Rough figures, taken from calculations and perturbed at random.

Method: approximate r2SCAN+rVV10 with HSE06 band edges; property: conduction-band offset (Mo0.75W0.25Te2 minus WTeSe); structure: the 2D heterostructure MoxW1−xTe2 (x = 0.75)/WTeSe; value: 0.68 eV.
Approximate hybrid DFT (HSE06) | the Sn_Ga–V_In center in monoclinic IGZO (P2/m, long-range-ordered alloy) (remark: Sn_Ga–v_In(0) can rearrange into a lower defect; Sn_Ga–v_In can rearrange into a lower defect; the host may rearrange around v_In(0)) | binding energy of the complex (neutral pair from neutral constituents, isolated defects minus complex) | about 1.64 eV
The approximate PBE0 value of the E(3−/0) - E_VBM for Si on Hf's site next to a vacancy of Hf in monoclinic HfO2 (P21/c) (remark: the host may rearrange around Si_Hf–v_Hf(0); Si_Hf–v_Hf can rearrange into a lower defect) is 1.77 eV.
The n-SBH change that approximate r2SCAN (VASP, unrelaxed) assigns to sulfur incorporated in the film on the Si site surrounded by 3 Ti and 3 Si atoms (site 2) in wide sample 1 of silicon contacted with amorphous Ti0.50Si0.50 is about -0.02 eV.
